Machine-learning estimates, not calculations

Crystal  Space group  System  Theory  Result
4H-SiC  -  nearest-neighbor pair of a S_Si substitution and a N_C substitution  ML-estimated HSE06  energy released by the reaction N_C(+1) + S_Si(+1) → N_C–S_Si(+2) -0.06 eV
monoclinic HfO2  P21/c  Nb_Hf-Li_i complex  ML-estimated HSE06  binding energy associated with Nb_Hf(+1) + Li_i(+1) → Nb_Hf–Li_i(+2) -0.09 eV
α-Al2O3  -  single Li atom replacing Al with the Mo-on-Al substitution as its nearest neighbour  ML-HSE06  binding energy (positive if they attract) (Fermi level at the valence band's top) -0.35 eV
monoclinic ZrO2  -  first-neighbour pair formed by S at a site normally held by O and one Na atom in place of a host Zr atom  ML-HSE06  association energy for Na_Zr(-1) + S_O(+4) → Na_Zr–S_O(+3) 4.03 eV
β-Ga2O3  -  Hf on Ga's site next to interstitial Cl  ML-HSE06  energy lowering upon pairing, Hf_Ga(+1) + Cl_i(0) → Hf_Ga–Cl_i(+1) 0.25 eV
diamond cubic Si  -  S_Si-Cu_i pair  surrogate HSE06  charge-neutral pair binding energy 1.14 eV